Calculated results with some random noise added

## 4H-silicon carbide, Sb diffusing interstitially, q = +3
approximate r2SCAN results
migration barrier in the (0 0 1) plane: 3.46 eV

## hexagonal boron nitride, C_B-Si_B complex
approximate HSE06 results
binding energy Eb for (C_B–Si_B)^- from C_B^0 + Si_B^- (> 0 is attractive): -0.36 eV

## HfZrO4 (Pc), Al on Hf's site next to Ta on Hf's site, an ordered alloy
approximate HSE06 results
remark: the host may rearrange around Al_Hf–Ta_Hf(+2)
(2+/+) charge transition level above the VBM: 0.25 eV

## GaN (gallium nitride), Sn_Ga-N_i complex
approximate HSE06 results
binding energy Eb for (Sn_Ga–N_i)^+ from Sn_Ga^+ + N_i^0 (> 0 is attractive): 0.27 eV